* Ca2Co11Ni6 [R-3m]: ML-r²SCAN plasma energy 3.95 eV
* ordered TaSn₁.₅Ge₁.₅Mo₂ [Immm]: ML-r²SCAN plasma energy 2.61 eV
* Y3MnGa2Al3 [P-62m]: ML-r²SCAN plasma energy 2.22 eV
* Ca2Pt4GeSi3 [P-4m2]: ML-r²SCAN plasma energy 4.89 eV
* Y4AuSe3 [Cmmm]: ML-r²SCAN plasma energy 2.93 eV
* OZrCo10 [Pmmm]: ML-r²SCAN plasma energy 3.62 eV
* Ti4ZnAl3 [P4/mmm]: ML-r²SCAN plasma energy 3.83 eV
* Sr₂PdSn₆ [F4̄3m]: ML-r²SCAN plasma energy 3.57 eV
* Ti₂ReN [I4/mmm]: ML-r²SCAN plasma energy 4.07 eV
* Zn₅In₅Ag₂Sn₂ [P1̄]: ML-r²SCAN plasma energy 6.19 eV
* CsRhUS3 [Cmcm]: ML-r²SCAN+rVV10 plasma energy 1.58 eV
* Mn6NiRh5 [Immm]: ML-r²SCAN plasma energy 3.98 eV
* Ga₇Pd₃ [C2/m]: ML-r²SCAN plasma energy 5.58 eV
* Th5Sn4 [P63/mcm]: ML-r²SCAN plasma energy 2.63 eV
* Cu₃Bi₅Sn [P31m]: ML-r²SCAN+rVV10 plasma energy 5.91 eV
* ordered La₂In₀.₅Al₀.₅ [C2/m]: ML-r²SCAN plasma energy 3.01 eV